Machine-learning estimates for known or invented materials (not calculations).

[ML-r²SCAN] Mn7VAu40 (I-42m): intrinsic resistivity at 300 K = 17 μΩ cm
[ML-GGA-PBEsol] NiPd3 (Cmmm): intrinsic resistivity at 300 K = 4.1 μΩ cm
[ML-GGA-PBEsol] Sc3SiSnPtRh3N2 (P4_2/mmc): intrinsic resistivity at 300 K = 35 μΩ cm
[ML-r²SCAN] SrCuSi2 (Cmcm): intrinsic resistivity at 300 K = 21 μΩ cm
[ML-r²SCAN] Nb5Ge (Cmmm): intrinsic resistivity at 300 K = 48 μΩ cm
[ML-r²SCAN] Nb2Ge (I4/mcm): intrinsic resistivity at 300 K = 55 μΩ cm
[ML-GGA-PBEsol] ZrTaRu (Cmcm): intrinsic resistivity at 300 K = 12 μΩ cm
[ML-r²SCAN] AgMnGa2 (P-1): intrinsic resistivity at 300 K = 31 μΩ cm
[ML-r²SCAN] CuAg2 (Fm-3m): intrinsic resistivity at 300 K = 2.5 μΩ cm
[ML-PBEsol with spin–orbit coupling] Y4TiSnSb6 (Pmmm): intrinsic resistivity at 300 K = 37 μΩ cm
[ML-r²SCAN] YNbZn (P6_3/mmc): intrinsic resistivity at 300 K = 57 μΩ cm
[ML-PBEsol with spin–orbit coupling] Sm3GaC (Pm-3m): intrinsic resistivity at 300 K = 102 μΩ cm
[ML-PBEsol with spin–orbit coupling] Sr9Ge4Bi8Ir12 (Pmna): intrinsic resistivity at 300 K = 116 μΩ cm
[ML-r²SCAN] Er10Mn13C18 (I-43m): intrinsic resistivity at 300 K = 182 μΩ cm
[ML-r²SCAN] Ti3InO (Imma): intrinsic resistivity at 300 K = 82 μΩ cm
[ML-r²SCAN] CaRu2Ge2 (Fddd): intrinsic resistivity at 300 K = 74 μΩ cm
[ML-r²SCAN] Hf3Pd11 (P6/mmm): intrinsic resistivity at 300 K = 19 μΩ cm
[ML-GGA-PBEsol] Mo21Sn2B6 (Fm-3m): intrinsic resistivity at 300 K = 61 μΩ cm
[ML-r²SCAN] CrMnAl4 (P4/mmm): intrinsic resistivity at 300 K = 33 μΩ cm
[ML-r²SCAN] ZrRu3Ga2 (P-3m1): intrinsic resistivity at 300 K = 24 μΩ cm
[ML-r²SCAN] LiRh2In (P4/mmm): intrinsic resistivity at 300 K = 8 μΩ cm
[ML-r²SCAN] Y2ZnCuAgAu (Cmcm): intrinsic resistivity at 300 K = 37 μΩ cm
[ML-GGA-PBEsol] Cr7N4 (P4/m): intrinsic resistivity at 300 K = 104 μΩ cm
[ML-PBEsol with spin–orbit coupling] LaMgSi6Au2 (R3m): intrinsic resistivity at 300 K = 35 μΩ cm
[ML-r²SCAN] SrYPt10 (Pmmm): intrinsic resistivity at 300 K = 20 μΩ cm
[ML-GGA-PBEsol] MoC (P-6m2): intrinsic resistivity at 300 K = 8 μΩ cm
[ML-GGA-PBEsol] Y2Cu16Al (R3m): intrinsic resistivity at 300 K = 17 μΩ cm
[ML-PBEsol with spin–orbit coupling] Y6Sc4Sb3Te22 (P1): intrinsic resistivity at 300 K = 112 μΩ cm
[ML-r²SCAN] Ti8N7 (Fm-3m): intrinsic resistivity at 300 K = 48 μΩ cm
[ML-r²SCAN] Ca2Zr2Ga2Rh7 (P1): intrinsic resistivity at 300 K = 33 μΩ cm
[ML-PBEsol with spin–orbit coupling] BiAgSe (P2_13): intrinsic resistivity at 300 K = 82 μΩ cm
[ML-r²SCAN] LaNi2Sb2 (P4/nmm): intrinsic resistivity at 300 K = 32 μΩ cm